Estimates, from a fitted model

# ML-estimated highest phonon frequency [wavenumbers]; ML-estimated formation enthalpy [eV/atom]; ML-estimated volume per atom [Å³ per atom]; ML-estimated thermal expansion coefficient [10⁻⁶/K]; ML-estimated T_m [kelvins]
Sr6Cu3SiW3O20 is 954 -2.60 12.30 10.5 1855
GaP0.9Sb0.1 is 378 -0.47 21.0 5.1 1482
NaYRb2Cl6 is 287 -2.45 29.7 32.3 1023
K0.3Na0.7Cl is 193 -2.18 24.8 38.7 968
Cu5Ru2O9(O2) is 765 -0.85 12.21 9.9 1148
RbRhSi2 is 515 -0.40 24.3 19.1 1205
La3LuFeAs4O13 is 809 -2.58 14.58 9.9 1440
CuH4Ca2(IS2)2 is 2180 -0.95 20.7 18.9 750
Sm2CuS4 is 340 -1.83 20.8 11.5 1557
CaSi2(LaO4)2 is 960 -3.60 13.44 8.6 1963
YbRu2Ga2 is 284 -0.47 16.99 11.0 1552
CaAl6 is 363 -0.16 19.83 17.0 1061
Cs0.98K0.02Tl0.84Cl3 is 286 -1.53 32.8 31.2 685
FeC5BrO5 is 2070 -0.70 17.93 14.7 660
Na6Be4C6O19 is 1604 -2.11 11.16 23.6 905
Al2TeO6 is 854 -2.48 9.53 5.3 1813
Cr4Ni3Te3O18 is 803 -1.67 10.37 7.5 1759
ZrSnTe4 is 218 -0.65 31.0 13.2 1197
CaAs2O4 (P2_1/c, no. 14) is 809 -2.03 15.47 16.7 944
CsCdCO3F is 1462 -1.94 16.01 16.8 1144
GdMgC is 466 -0.35 18.57 10.3 1702
RbGaH8N4 (P4/n, no. 85) is 3313 -0.37 10.71 22.3 633
ZnO0.83Se0.17 is 529 -1.62 13.53 6.2 1873
MgRhNi2 is 294 -0.21 13.12 12.9 1440